a-SiO2/(Ta,Zr)Ox/a-HfO2 (Ta:Zr = 75:25 in the interlayer) by ML-r²SCAN (remark: a learned potential made the glass; this method failed a lab check; the HfO2 is largely crystalline) => Vth shift -0.155 V
a-SiO2/(Ac,Cs)Ox/a-HfO2 (Ac:Cs = 75:25 in the interlayer) by ML-r²SCAN (remark: a learned potential made the glass; this method failed a lab check; the HfO2 is largely crystalline) => Vth shift -0.901 V
a-SiO2/(Sc,Sm)Ox/a-HfO2 (Sc:Sm = 75:25 in the interlayer) by ML-r²SCAN (remark: a learned potential made the glass; this method failed a lab check; the HfO2 is largely crystalline) => Vth shift -0.225 V
a-SiO2/(Lu,Hg)Ox/a-HfO2 (Lu:Hg = 75:25 in the interlayer) by ML-r²SCAN (remark: a learned potential made the glass; this method failed a lab check; the HfO2 is largely crystalline) => Vth shift -0.539 V
amorphous SiO2–HfO2 dielectric stack incorporating an interlayer of strontium oxide by ML-r²SCAN (remark: a learned potential made the glass; this method failed a lab check; the HfO2 is largely crystalline) => Vth shift -1.148 V
a-SiO2/(Rb,Nb)Ox/a-HfO2 (Rb:Nb = 50:50 in the interlayer) by ML-r²SCAN (remark: a learned potential made the glass; this method failed a lab check; the HfO2 is largely crystalline) => Vth shift -1.219 V
a-SiO2/(Ti,In)Ox/a-HfO2 (Ti:In = 75:25 in the interlayer) by ML-r²SCAN (remark: a learned potential made the glass; this method failed a lab check; the HfO2 is largely crystalline) => Vth shift -0.088 V
a-SiO2/(Ba,Nd)Ox/a-HfO2 (Ba:Nd = 50:50 in the interlayer) by ML-r²SCAN (remark: a learned potential made the glass; this method failed a lab check; the HfO2 is largely crystalline) => Vth shift -1.039 V
amorphous SiO2/HfO2 interface with 10.9×10¹⁴ cations per cm² (50% Be, 50% Ho) added as an oxide layer by ML-r²SCAN (remark: a learned potential made the glass; this method failed a lab check; the HfO2 is largely crystalline) => Vth shift -0.183 V
a-SiO2/(Mo,Ca)Ox/a-HfO2 (Mo:Ca = 75:25 in the interlayer) by ML-r²SCAN (remark: a learned potential made the glass; this method failed a lab check; the HfO2 is largely crystalline) => Vth shift -0.419 V
a-SiO2/(Nb,Pm)Ox/a-HfO2 (Nb:Pm = 50:50 in the interlayer) by ML-r²SCAN (remark: a learned potential made the glass; this method failed a lab check; the HfO2 is largely crystalline) => Vth shift -0.288 V
a-SiO2/(B,Tm)Ox/a-HfO2 (B:Tm = 75:25 in the interlayer) by ML-r²SCAN (remark: a learned potential made the glass; this method failed a lab check; the HfO2 is largely crystalline) => Vth shift -0.189 V
a-SiO2/(Pb,Mg)Ox/a-HfO2 (Pb:Mg = 75:25 in the interlayer) by ML-r²SCAN (remark: a learned potential made the glass; this method failed a lab check; the HfO2 is largely crystalline) => Vth shift -0.817 V
amorphous SiO2/HfO2 with an oxide layer of 75% Ho and 25% Pa by ML-r²SCAN (remark: a learned potential made the glass; this method failed a lab check; the HfO2 is largely crystalline) => Vth shift -0.222 V
a-SiO2/(Ti,Zr)Ox/a-HfO2 (Ti:Zr = 75:25 in the interlayer) by ML-r²SCAN (remark: a learned potential made the glass; this method failed a lab check; the HfO2 is largely crystalline) => Vth shift -0.066 V
a-SiO2/(Y,V)Ox/a-HfO2 (Y:V = 75:25 in the interlayer) by ML-r²SCAN (remark: a learned potential made the glass; this method failed a lab check; the HfO2 is largely crystalline) => Vth shift -0.314 V